# Properties predicted by machine learning for known or invented materials (not calculations)

Crystal, Functional, Work of adhesion W_adh for rigid separation [J m⁻²]
monolayer SnSe2 on Ag(111), ML-r2SCAN+rVV10, 1.0
monolayer PdS2 on TaN(110), ML-r2SCAN+rVV10, 4.8
ZrSiTe–monolayer ZrNCl interface, ML-r2SCAN+rVV10, 0.2
WSi2(110)–monolayer BiOI interface, ML-r2SCAN+rVV10, 0.6
TiC(100)–monolayer TiS3 interface, ML-r2SCAN+rVV10, 0.5
VTe2–monolayer WS2 interface, ML-r2SCAN+rVV10, 0.3
monolayer HfS2 on As(01-12), ML-r2SCAN+rVV10, 0.3
RhTe2–monolayer BiOBr interface, ML-r2SCAN+rVV10, 0.2